These calculated values have been blurred a little, so none is exact.

The approximate HSE06 hybrid DFT value of the energy change on moving the impurity from bulk silicon to the interface for substitutional Be on Ge or Si sites at the Ge/Si(110) interface (1.59 x 10^14 cm^-2) is about -1.2 eV.
The approximate r2SCAN meta-GGA functional places the interface segregation energy with respect to a bulk-like site in In0.5Al0.5P for H as an interstitial at the interface of In0.5Al0.5P on In0.5Ga0.5P(001) (1.55×10¹⁴ per cm²) at -0.1 eV.
Method: approximate r2SCAN meta-GGA; property: energy change on moving the impurity from bulk silicon to the interface; structure: the Si0.5Ge0.5/Si(111) interface containing H interstitials (0.65 x 10^14 cm^-2) (remark: the alloy is an ordered stand-in); value: about -0.03 eV.
Based on approximate r2SCAN meta-GGA, the interface segregation energy with respect to a bulk-like site in Si0.5Ge0.5 for the Si0.5Ge0.5/Si(110) interface containing O interstitials (1.19 x 10^14 cm^-2) (remark: the alloy is an ordered stand-in) is estimated at about 0.01 eV.
The approximate HSE06 hybrid DFT prediction for the interface segregation energy with respect to a bulk-like site in InP of Se incorporated on As or P sites at the In0.5Ga0.5As/InP(001) heterojunction interface (1.43 x 10^14 cm^-2) is 0.0 eV.
Using approximate r2SCAN meta-GGA, we find that the interface segregation energy with respect to a bulk-like site in In0.5Ga0.5As for Sn in place of Ga or In at the interface of In0.5Ga0.5As on InP(001) (0.72×10¹⁴ per cm²) is 0.05 eV.
